{"formula": "Y₃AsTe₂", "sg": "C2/m", "xc": "ML-r2SCAN+rVV10", "unscreened plasma energy of free electrons [eV]": 3.51}
{"formula": "HfZrMoPd", "sg": "F4̄3m", "xc": "ML-r2SCAN meta-GGA", "unscreened plasma energy of free electrons [eV]": 3.64}
{"formula": "Ta₅HfSe₆", "sg": "Immm", "xc": "ML-r2SCAN meta-GGA", "unscreened plasma energy of free electrons [eV]": 2.72}
{"formula": "Y15HfHg6Sb3Pd6", "sg": "R3", "xc": "ML-r2SCAN meta-GGA", "unscreened plasma energy of free electrons [eV]": 1.90}
{"formula": "W₁₀InSi₅", "sg": "Cmcm", "xc": "ML-r2SCAN meta-GGA", "unscreened plasma energy of free electrons [eV]": 2.89}
{"formula": "Sc3Sb2S", "sg": "Immm", "xc": "ML-r2SCAN+rVV10", "unscreened plasma energy of free electrons [eV]": 3.60}
{"formula": "Mg₁₉Be₇In₂AgGe₇Pt₂₈", "sg": "Amm2", "xc": "ML-r2SCAN meta-GGA", "unscreened plasma energy of free electrons [eV]": 4.29}
{"formula": "Mo2TiMgC", "sg": "P4/mmm", "xc": "ML-r2SCAN meta-GGA", "unscreened plasma energy of free electrons [eV]": 4.03}
{"formula": "Cu₅Al", "sg": "Cmmm", "xc": "ML-r2SCAN meta-GGA", "unscreened plasma energy of free electrons [eV]": 8.60}
{"formula": "HfSc₅N₅", "sg": "C2/m", "xc": "ML-r2SCAN meta-GGA", "unscreened plasma energy of free electrons [eV]": 3.74}
{"formula": "Nb₃AuSn₂", "sg": "Cmmm", "xc": "ML-r2SCAN meta-GGA", "unscreened plasma energy of free electrons [eV]": 4.35}
{"formula": "SrS₃Cu₉", "sg": "I422", "xc": "ML-r2SCAN meta-GGA", "unscreened plasma energy of free electrons [eV]": 2.94}
{"formula": "Ba₃Mg₄Ga₄", "sg": "Immm", "xc": "ML-r2SCAN meta-GGA", "unscreened plasma energy of free electrons [eV]": 2.91}
{"formula": "Au4Pb3", "sg": "I-43d", "xc": "ML-r2SCAN meta-GGA", "unscreened plasma energy of free electrons [eV]": 5.04}
{"formula": "Ca₂Pt₃PdSb₄", "sg": "P4̄m2", "xc": "ML-r2SCAN meta-GGA", "unscreened plasma energy of free electrons [eV]": 4.14}
{"formula": "Y₈MgAg₆Os₆", "sg": "I4̄c2", "xc": "ML-r2SCAN meta-GGA", "unscreened plasma energy of free electrons [eV]": 2.72}
{"formula": "Sc2RuMg2", "sg": "I4/mmm", "xc": "ML-r2SCAN meta-GGA", "unscreened plasma energy of free electrons [eV]": 4.29}
{"formula": "TaCo4In", "sg": "F-43m", "xc": "ML-r2SCAN meta-GGA", "unscreened plasma energy of free electrons [eV]": 2.82}
{"formula": "Hf₂NCu₆", "sg": "C2/m", "xc": "ML-r2SCAN meta-GGA", "unscreened plasma energy of free electrons [eV]": 4.05}
{"formula": "Sr₂Pt₇GaP₃", "sg": "I4̄m2", "xc": "ML-r2SCAN meta-GGA", "unscreened plasma energy of free electrons [eV]": 2.52}
{"formula": "LaTaNiAg₅Pd₂", "sg": "Pmmn", "xc": "ML-r2SCAN meta-GGA", "unscreened plasma energy of free electrons [eV]": 3.48}
{"formula": "AgIr₂Ga₈", "sg": "Pnn2", "xc": "ML-r2SCAN meta-GGA", "unscreened plasma energy of free electrons [eV]": 3.59}
{"formula": "Hf5Sn2C3", "sg": "R-3m", "xc": "ML-r2SCAN meta-GGA", "unscreened plasma energy of free electrons [eV]": 4.60}
{"formula": "ZrSi₂Mg₁₀", "sg": "Fmmm", "xc": "ML-r2SCAN meta-GGA", "unscreened plasma energy of free electrons [eV]": 3.56}
{"formula": "Dy3ZrGa12", "sg": "Pnc2", "xc": "ML-r2SCAN meta-GGA", "unscreened plasma energy of free electrons [eV]": 4.76}
{"formula": "Mn₂RhPt", "sg": "Pc", "xc": "ML-r2SCAN meta-GGA", "unscreened plasma energy of free electrons [eV]": 3.35}
{"formula": "Ba₃Si₉Sn₅Pd₁₀", "sg": "P4/mmm", "xc": "ML-r2SCAN meta-GGA", "unscreened plasma energy of free electrons [eV]": 3.58}
{"formula": "CaRh₅Ge₄", "sg": "P4/mmm", "xc": "ML-r2SCAN meta-GGA", "unscreened plasma energy of free electrons [eV]": 4.09}
{"formula": "TiFeRuPt", "sg": "I4mm", "xc": "ML-r2SCAN meta-GGA", "unscreened plasma energy of free electrons [eV]": 4.27}
{"formula": "BaLaAu₂", "sg": "P4/mmm", "xc": "ML-r2SCAN meta-GGA", "unscreened plasma energy of free electrons [eV]": 4.64}
{"formula": "Ra₃Sc₂ZnIn", "sg": "R3̄m", "xc": "ML-r2SCAN meta-GGA", "unscreened plasma energy of free electrons [eV]": 1.84}
{"formula": "Sr₃As₂In₉", "sg": "Immm", "xc": "ML-r2SCAN meta-GGA", "unscreened plasma energy of free electrons [eV]": 3.55}